Learned estimates of DFT results for materials that may not exist (not calculations)

compound & symmetry & theory & static ε_r \\
\hline
Na2PdO2 & Immm & ML-r2SCAN & 8 \\